ordered MgSe0.0625S0.9375 [I-43m] by ML-r2SCAN => ΔH_f -1.65 eV/atom
HfGe4Bi5 [Pca21] by ML-r2SCAN+rVV10 => ΔH_f 0.00 eV/atom